Estimated by a model fitted to DFT

Crystal & Theory & Remark & Result \\
\hline
Cr3C2(100) (Pnma)/MnSb(10-10) (P6_3/mmc) junction & ML-r²SCAN+rVV10 & - & work of separation (WoS) 2.9 J/m² \\
Cr(110)/CaTiO3(001) (orthorhombic perovskite structure) & ML-r²SCAN+rVV10 & this method failed a lab check: a work of adhesion's change between two substrates & interfacial cleavage energy 2 J/m² \\
Ni3S2(10-11) (R32)/SrTiO3(100) (Pm-3m) junction & ML-r²SCAN+rVV10 & this method failed a lab check: work of separation & work of separation (WoS) 1.2 J/m² \\
Pnma Ni3B(010) on Pnma BaI2(001) & ML-r²SCAN+rVV10 & this method failed a lab check: work of separation & work of separation (WoS) 1.3 J/m² \\
TaNi2(001) (I4/mmm)/TmMg(110) (Pm-3m) junction & ML-r²SCAN+rVV10 & - & work of separation (WoS) 3.9 J/m² \\
Bi(0001) (R-3m)/LaAlO3(01-12) (R-3c) junction & ML-r²SCAN+rVV10 & this method failed a lab check: work of separation & work of separation (WoS) 0.6 J/m² \\
P6/mmm AlB2(10-11) on Pnnm CaCl2(010) & ML-r²SCAN+rVV10 & this method failed a lab check: work of separation & work of separation (WoS) 0.4 J/m² \\
La(0001) (P6_3/mmc)/BaMg2P2(0001) (P-3m1) junction & ML-r²SCAN+rVV10 & this method failed a lab check: work of separation & work of separation (WoS) 1.4 J/m² \\
ScGe(010) (Cmcm)/CuSe2(010) (Pnnm) junction & ML-r²SCAN+rVV10 & - & work of separation (WoS) 1.8 J/m² \\
Ca(001) on Mo-ended Mo2B(001) (CuAl2 structure) & ML-r²SCAN+rVV10 & this method has passed no lab check, and failed one on pairs that react & interfacial cleavage energy 2.3 J/m² \\
Sm(0001) (P6_3/mmc)/Ti5Si3(0001) (P6_3/mcm) junction & ML-r²SCAN+rVV10 & - & work of separation (WoS) 2.9 J/m² \\
BaPbO3(110) (Imma)/HfO2(101) (P4_2/nmc) junction & ML-r²SCAN+rVV10 & - & work of separation (WoS) 1.5 J/m² \\